Predictions of a model fitted to DFT for known or invented materials (not calculations)

1. cubic AlF6Tl (space group No. 225): ML-r2SCAN vibrational zero-point energy 54.3 meV atom⁻¹
2. Sb (0001)/β-NaFeO2-type MgSiN2 (010) interface: ML-r2SCAN+rVV10 interfacial separation 2.40 angstrom